Source of all values: a machine-learned model estimating the named method's output, not calculations or measurements. Some random noise has been added.

What does ML-estimated r2SCAN give for the interfacial work of separation (both surfaces relaxed, impurity retained by the one that binds it more strongly) of Co(0001) on Al-ended 211 MAX-type Ti2AlC(0001) with a sheet density of 4.1e14 Al atoms per cm² between them (remark: not checked against measurements)? about 3.8 J/m².
The ML-estimated r2SCAN+rVV10 data give the relaxed work of separation for an overlayer of Au(111) on RuO2(110) (rutile structure) with 6.8e14 Cl atoms per square centimetre at the buried interface (remark: this method has passed no lab check, and failed one on pairs that react) as 0.93 J/m².
Using ML-estimated r2SCAN, we find that the film-substrate work of separation (including relaxation, with the impurity remaining on the surface where it is more stable) for the Pb(001)/C40-type TaSi2(10-11) stack with N at 1/3 monolayer coverage between the layers (remark: not checked against measurements) is 0.76 J/m².
Note that the ML-estimated r2SCAN+rVV10 work of separation (relaxed, with the impurity staying on whichever surface gives the lower energy) for the Mo(110)/Ga2O3(100) (β-gallia structure) interface with 8.5e14 C atoms per square centimetre (remark: this method failed a lab check: a work of adhesion's change between two substrates) is 1.1 J/m2.
The ML-estimated r2SCAN prediction for the work of separation (relaxed, with the impurity staying on whichever surface gives the lower energy) of a layer of Sn(100) on a substrate of CaF2(111) (fluorite structure) with 11.4 atoms/nm² of Mn sandwiched between them (remark: not checked against measurements) is 0.4 J/m².
Note on the Mo(110)/Ga2O3(100) (β-gallia structure) interface with Mg at an areal density of 10.0 nm^-2 (remark: not checked against measurements): work of separation (relaxed separated slabs minus the joined interface, per unit area, with the impurity on its preferred side) with ML-estimated r2SCAN is 1.3 J/m2.
Note on Nb(110) bonded to BaO-ended cubic perovskite-type BaTiO3(001) with B at an areal density of 6.3 nm^-2 in between (remark: this method failed a lab check: a work of adhesion's change between two substrates): interfacial work of separation (both surfaces relaxed, impurity retained by the one that binds it more strongly) with ML-estimated r2SCAN+rVV10 is about 1.25 J/m².
Applied to In2O3(110) (bixbyite structure) coated with Au(001), with Mg at 0.89 monolayer coverage at the boundary (remark: not checked against measurements), ML-estimated r2SCAN gives the separation energy per unit area (after relaxation, impurity kept on the side that minimizes the energy) as 1.9 J/m².
